crystal	symmetry	case	theory	remark	transition level above valence band (0/-1) [eV]
hexagonal K10In3Ga3Te12 (potassium indium gallium telluride)	P-6m2, hexagonal	V_{In} defect	ML-HSE06	further charges may be stable	0.64
triclinic Ag2W2O7 (silver pyrotungstate)	P-1, triclinic	H_{i} defect	ML-DD-RSH-CAM	further charges may be stable	3.54
monoclinic Cs3LiMg4AlCu3S9	Cc, monoclinic	V_{Li} defect	ML-DD-RSH-CAM	further charges may be stable	1.18
monoclinic B7AsO12	P2_1/c, monoclinic	Be_{B} defect	ML-HSE06	further charges may be stable	1.16
rhombohedral Al2(CN2)3	R-3c, rhombohedral	Ti_{Al} defect	ML-r2SCAN with HSE06 band edges	further charges may be stable	4.02
InGa3As4	P-43m	Pt on In's site	ML-DD-RSH-CAM	further charges may be stable	0.70
WSe2	P63/mmc	Ni on W's site	ML-HSE06	further charges may be stable	0.75
orthorhombic AlSnF5 (aluminum tin fluoride)	Immm, orthorhombic	In_{Sn} defect	ML-DD-RSH-CAM	further charges may be stable	3.40
tetragonal BaZnAsF	P4/nmm, tetragonal	S_{F} defect	ML-HSE06	further charges may be stable	0.15
rhombohedral CuSbS3	R-3, rhombohedral	As_{S} defect	ML-HSE06	further charges may be stable	0.53
Sr3InRhO6	R-3c	Mg on In's site	ML-r2SCAN with HSE06 band edges	further charges may be stable	1.01
rhombohedral MgAl4Sb4Se	R3m, rhombohedral	V_{Mg} defect	ML-HSE06	further charges may be stable	0.26